Machine-learning estimates, not calculations

According to ML-estimated r2SCAN+rVV10, a TaB(010) (Cmcm)/Yb(111) (Fm3̄m) stack has an ideal work of separation (W_sep) of 3.03 J/m^2.
At the ML-estimated r2SCAN+rVV10 level, a Bi₂Te₂Se(0001) (R3̄m)/CdS(0001)A (P6₃mc) stack shows an ideal work of separation (W_sep) of 0.26 J/m^2.
At the ML-estimated r2SCAN+rVV10 level, a V₃Sb(110) (Pm3̄n)/CaO(100) (Fm3̄m) stack (remark: this method failed a lab check: work of separation) shows an ideal work of separation (W_sep) of 1.95 J/m^2.
At the ML-estimated r2SCAN+rVV10 level, a PdCoO₂(011̄2) (R3̄m)/MgAl₂C₂(0001) (P3̄m1) stack (remark: this method failed a lab check: work of separation) shows an ideal work of separation (W_sep) of 1.97 J/m^2.
According to ML-estimated r2SCAN+rVV10, a ZrSe₂(0001) (P3̄m1)/BaSi₂O₅(100) (Pnma) stack has an ideal work of separation (W_sep) of 0.23 J/m^2.
At the ML-estimated r2SCAN+rVV10 level, a K₂Se₃(110) (Cmc2₁)/Bi₂O₂Se(101) (I4/mmm) stack shows an ideal work of separation (W_sep) of 0.43 J/m^2.
According to ML-estimated r2SCAN+rVV10, a W₂C(010) (Pbcn)/TiSi(210) (Pnma) stack has an ideal work of separation (W_sep) of 4.3 J/m^2.
At the ML-estimated r2SCAN+rVV10 level, Fm-3m Ni(111) on Cmcm NiB(110) shows an ideal work of separation (W_sep) of 3.49 J/m^2.
At the ML-estimated r2SCAN+rVV10 level, a HfB₂(101̄1) (P6/mmm)/Ti(0001) (P6₃/mmc) stack shows an ideal work of separation (W_sep) of 4.84 J/m^2.
According to ML-estimated r2SCAN+rVV10, a ZrO₂(100) (Pca2₁)/Tl₂PtCl₆(100) (Fm3̄m) stack has an ideal work of separation (W_sep) of 0.33 J/m^2.
At the ML-estimated r2SCAN+rVV10 level, Fd-3m Fe3O4(100) on I-42d ZnSnP2(100) (remark: this method failed a lab check: work of separation) shows an ideal work of separation (W_sep) of 0.83 J/m^2.
According to ML-estimated r2SCAN+rVV10, a FeAl₃Si₂(001) (Pbcn)/LaS(100) (Fm3̄m) stack has an ideal work of separation (W_sep) of 1.74 J/m^2.
According to ML-estimated r2SCAN+rVV10, P6/mmm HfB2(0001) on Fddd Ag2SO4(011) (remark: this method failed a lab check: work of separation) has an ideal work of separation (W_sep) of 2.82 J/m^2.
At the ML-estimated r2SCAN+rVV10 level, a Ta(110) (Im3̄m)/MgI₂(0001) (P3̄m1) stack (remark: this method failed a lab check: work of separation) shows an ideal work of separation (W_sep) of 0.29 J/m^2.
At the ML-estimated r2SCAN+rVV10 level, the Os(0001)/N-ended Ta₂N(1̄21̄1) interface (remark: this method has passed no lab check, and failed one on pairs that react) shows a separation work of 4.45 J/m^2.
At the ML-estimated r2SCAN+rVV10 level, a RhSi(111) (P2₁3)/Sb₂Te₂Se(0001) (R3̄m) stack (remark: this method failed a lab check: work of separation) shows an ideal work of separation (W_sep) of 1.2 J/m^2.
At the ML-estimated r2SCAN+rVV10 level, a Ta₃B₂(111) (P4/mbm)/RbSmO₂(101̄1) (R3̄m) stack (remark: this method failed a lab check: work of separation) shows an ideal work of separation (W_sep) of 1.78 J/m^2.
According to ML-estimated r2SCAN+rVV10, P-62m TaN(10-10) on Cmc21 Gd3GaO6(110) (remark: this method failed a lab check: work of separation) has an ideal work of separation (W_sep) of 2.52 J/m^2.
According to ML-estimated r2SCAN+rVV10, an YPd₃(111) (Pm3̄m)/Ca₂V₂O₇(100) (P1̄) stack (remark: this method failed a lab check: work of separation) has an ideal work of separation (W_sep) of 1.52 J/m^2.
According to ML-estimated r2SCAN+rVV10, a BeS(110) (F4̄3m)/OsSi(110) (P2₁3) stack has an ideal work of separation (W_sep) of 1.56 J/m^2.
According to ML-estimated r2SCAN+rVV10, a Mo₂B(211) (I4/mcm)/Fe(110) (Im3̄m) stack has an ideal work of separation (W_sep) of 5.19 J/m^2.
At the ML-estimated r2SCAN+rVV10 level, a CdGeAs₂(100) (I4̄2d)/Ba₂ZnO₃(001) (C2/c) stack shows an ideal work of separation (W_sep) of 1.11 J/m^2.
At the ML-estimated r2SCAN+rVV10 level, a Mn₃Ga(001) (I4/mmm)/Ba₃TiS₅(001) (I4/mcm) stack (remark: this method failed a lab check: work of separation) shows an ideal work of separation (W_sep) of 0.99 J/m^2.
According to ML-estimated r2SCAN+rVV10, a NbN(100) (Fm3̄m)/TaB(111) (Cmcm) stack has an ideal work of separation (W_sep) of 3.38 J/m^2.